1. AlGeSe3 (P-31m, no. 162), nitrogen replacing selenium: ML-r2SCAN+rVV10 with HSE06 band edges (remark: further charges may be stable) donor level (0/+1) above Ev 0.37 eV
2. GaS (P63/mmc), interstitial Li: an ML model of the study of a defect (r2SCAN+rVV10, against HSE06's band edges) (remark: further charges may be stable) defect formation energy at mid-gap under the most favorable growth conditions 0.43 eV
3. BiAl3Te3 (R-3m): ML-r2SCAN+rVV10 estimated bandgap energy 1.12 eV
4. PdK2As2S5 (Cmcm, no. 63): ML-DFT-HSE06 high-frequency relative permittivity 4.89
5. cubic LiH(100)/cubic Rb2TeCl6(100): ML-r2SCAN+rVV10 (remark: this method failed a lab check) work of separation per unit area 0.13 J/m^2
6. MgAl2SiO6 (Pnma), Si and Al on each other's sites, charge: 0: ML-DFT-r2SCAN total energy change on exchanging the positions of two nearby atoms 2.09 eV
7. Nb5Eu2B4 (Fmmm, no. 69), (117) facet: ML-DFT-r2SCAN electron work function 3.30 eV
8. K2NiF4-type MnRb2F4: ML-r2SCAN+U electron band mass 0.51 m_0
9. amorphous Si-La-Zr-O-N (cation ratio Si:La:Zr = 49:30:21, N/(N+O) = 0.86): ML-DFT-r2SCAN (remark: a learned potential made the glass) ε(0) 19.6
10. ZnBe2Mg2SrSi3 (Cmcm, no. 63): ML-DFT (LDA) K0 72 GPa
11. amorphous silicon-carbon (87 at.% Si and 13 at.% C, 2.482 g/cm3): ML-r2SCAN+rVV10 (remark: a learned potential made the glass) energy of formation from the elements 0.27 eV/atom
12. Zn2SrN2 (P-3m1, no. 164), (0001) facet: ML-DFT-r2SCAN E_vac − E_VBM 4.06 eV